- Sc2MnPt9 (P4/mmm): ML-r²SCAN bulk modulus 220 GPa
- Cu3NbSe4 (P-43m), (110) surface: an ML model of the study of adsorption in HSE06+D4 (starting from r2SCAN+rVV10's structures) adsorption energy of O by HSE06+D4 1.41 eV
- Cs2S5 (Cmcm): ML-r2SCAN and r2SCAN+rVV10 electronic permittivity 3.79
- film of Al$_{3}$Cd on HfO$_{2}$, with 7 O/nm² at the interface: ML-r²SCAN (remark: a learned potential made the glass) unrelaxed work of separation 3.64 J/m²